Estimates for ideal, clean interfaces

When a SrPd<sub>5</sub>(0001)/HoMg(110) stack is calculated with estimated r2SCAN+rVV10, the W<sub>sep</sub> is 4.06 J m⁻².
When I4/mmm MoSi2(110) on Pnnm InS(100) is calculated with estimated r2SCAN+rVV10 (remark: this method failed a lab check: work of separation), the W<sub>sep</sub> is 1.16 J m⁻².
We ran estimated r2SCAN+rVV10 on a Mo(100)/ZnSiAs<sub>2</sub>(110) stack (remark: this method failed a lab check: work of separation) and found that its W<sub>sep</sub> is 3.26 J m⁻².
We ran estimated r2SCAN+rVV10 on a SrRuO<sub>3</sub>(010)/Yb(110) stack and found that its W<sub>sep</sub> is 4.4 J m⁻².
When a Zr<sub>2</sub>Si(101)/hexagonal La(0001) stack is calculated with estimated r2SCAN+rVV10, the W<sub>sep</sub> is 2.55 J m⁻².
When P-4m2 AlInP2(112) [zincblende (110)] on P4mm BaTiO3(110) is calculated with estimated r2SCAN+rVV10, the W<sub>sep</sub> is 1.52 J m⁻².
When a TaAs(103)/Ag(111) stack is calculated with estimated r2SCAN+rVV10, the W<sub>sep</sub> is 1.53 J m⁻².
We ran estimated r2SCAN+rVV10 on P31c Si3N4(10-10) on Cmc21 Sr2Nb2O7(010) and found that its W<sub>sep</sub> is 1.8 J m⁻².
When an α-W(110)/ZnSb<sub>2</sub>O<sub>6</sub>(100) stack is calculated with estimated r2SCAN+rVV10 (remark: this method failed a lab check: work of separation), the W<sub>sep</sub> is 4.12 J m⁻².
When Pm-3m CsPbBr3(110) on P4/nmm AgLaOS(102) is calculated with estimated r2SCAN+rVV10, the W<sub>sep</sub> is 0.42 J m⁻².
When BaNiO₃(10-10) (P6₃/mmc) covered by PdTe(0001) (P6₃/mmc) is calculated with estimated r2SCAN+rVV10 (remark: this method failed a lab check: work of separation), the W<sub>sep</sub> is 0.85 J m⁻².
We ran estimated r2SCAN+rVV10 on a Cu<sub>2</sub>GeTe<sub>3</sub>(010)/TiNiSn(110) stack (remark: this method failed a lab check: work of separation) and found that its W<sub>sep</sub> is 2.31 J m⁻².
When Pnnm PtGe2(010) on Pnma SnS(100) is calculated with estimated r2SCAN+rVV10 (remark: this method failed a lab check: work of separation), the W<sub>sep</sub> is 0.64 J m⁻².
We ran estimated r2SCAN+rVV10 on a Cd(10-10)/Hf(10-10) stack and found that its W<sub>sep</sub> is 2.67 J m⁻².
We ran estimated r2SCAN+rVV10 on a CuGaS<sub>2</sub>(101)/GdNbO<sub>4</sub>(110) stack and found that its W<sub>sep</sub> is 0.91 J m⁻².
We ran estimated r2SCAN+rVV10 on Fm-3m YSe(100) on R-3m NiCl2(0001) (remark: this method failed a lab check: work of separation) and found that its W<sub>sep</sub> is 0.39 J m⁻².
When a CuMnAs(001)/YCuS<sub>2</sub>(100) stack is calculated with estimated r2SCAN+rVV10 (remark: this method failed a lab check: work of separation), the W<sub>sep</sub> is 1.22 J m⁻².
We ran estimated r2SCAN+rVV10 on a HoAs(100)/CaS(100) stack (remark: this method failed a lab check: work of separation) and found that its W<sub>sep</sub> is 1.38 J m⁻².
We ran estimated r2SCAN+rVV10 on a Ga(001)/SrZnF<sub>4</sub>(001) stack (remark: this method failed a lab check: work of separation) and found that its W<sub>sep</sub> is 0.4 J m⁻².
We ran estimated r2SCAN+rVV10 on a Ti<sub>5</sub>Te<sub>4</sub>(110)/WO<sub>3</sub>(001) stack (remark: this method failed a lab check: work of separation) and found that its W<sub>sep</sub> is 0.79 J m⁻².
We ran estimated r2SCAN+rVV10 on the Ga(010)/NiSi<sub>2</sub>(111) (fluorite structure) interface (remark: this method has passed no lab check, and failed one on pairs that react) and found that its W<sub>sep</sub> is 2.02 J m⁻².
We ran estimated r2SCAN+rVV10 on a Th(111)/monoclinic ZrO<sub>2</sub>(110) stack (remark: this method failed a lab check: work of separation) and found that its W<sub>sep</sub> is 1.66 J m⁻².
When a Pb<sub>2</sub>ZrTiO<sub>6</sub>(110) [perovskite (100)]/BaH<sub>2</sub>(100) stack is calculated with estimated r2SCAN+rVV10, the W<sub>sep</sub> is 1.71 J m⁻².
We ran estimated r2SCAN+rVV10 on an AlB<sub>2</sub>(10-11)/TaB<sub>2</sub>(10-11) stack and found that its W<sub>sep</sub> is 3.7 J m⁻².
When Fd-3m TiW(100) [bcc (100)] on P6/mmm HfB2(10-11) is calculated with estimated r2SCAN+rVV10, the W<sub>sep</sub> is 4.06 J m⁻².
We ran estimated r2SCAN+rVV10 on I-4 Zr3Te(110) on Pnma CaZrO3(001) (remark: this method failed a lab check: work of separation) and found that its W<sub>sep</sub> is 2.09 J m⁻².
When a cubic C(100)/NiO(100) stack is calculated with estimated r2SCAN+rVV10, the W<sub>sep</sub> is 1.93 J m⁻².
We ran estimated r2SCAN+rVV10 on a Ti<sub>2</sub>O(10-10)/TaRu(111) stack and found that its W<sub>sep</sub> is 5.01 J m⁻².
When a MgO(100)/TmN(100) stack is calculated with estimated r2SCAN+rVV10, the W<sub>sep</sub> is 0.64 J m⁻².
When a GdTaO<sub>4</sub>(001)/TiNiSn(100) stack is calculated with estimated r2SCAN+rVV10, the W<sub>sep</sub> is 1.26 J m⁻².
We ran estimated r2SCAN+rVV10 on Im-3m V(100) on Fm-3m Xe(111) (remark: this method failed a lab check: work of separation) and found that its W<sub>sep</sub> is 0.21 J m⁻².
We ran estimated r2SCAN+rVV10 on a ThO<sub>2</sub>(110)/SiC<sub>2</sub>N<sub>4</sub>(110) stack and found that its W<sub>sep</sub> is 0.65 J m⁻².